# Machine-learning estimates

With ML-r2SCAN with HSE06 band edges, we obtain for Zr2Ni on GaN(10-10) (remark: this method failed a lab check) an Ec − EF at the interface of 0.72 eV.
Calculations on the La₂Ni₃/AlGaN₂(101̄0) contact with ML-r2SCAN with HSE06 band edges (remark: this method failed a lab check) yield an Ec − EF at the interface of 1.94 eV.